These calculated values have been blurred a little, so none is exact

## monoclinic HfO2 (P21/c), H interstitial and Mg at a site normally held by Hf side by side
approximate HSE06 results
remark: the host may rearrange around Mg_Hf–H_i(+1)
charge transition level (+1/-1) below the conduction band minimum: 5.45 eV